# Machine-learning estimates for real and hypothetical materials (not first-principles results)

Pbam Y4C5(010) on R-3c InF3(0001) was studied in ML-r²SCAN+rVV10 with HSE06 band edges (remark: this method failed a lab check), where its electron Schottky barrier equals 0.04 eV.